Rough figures, taken from calculations and perturbed at random

{"formula": "monoclinic HfO2", "sg": "P21/c", "case": "vacancy of Hf next to interstitial H", "xc": "approximate HSE06 hybrid DFT", "remark": "the host may rearrange around v_Hf–H_i(+1); the host may rearrange around v_Hf–H_i(0)", "transition level above valence band (+1/0) [eV]": 1.04}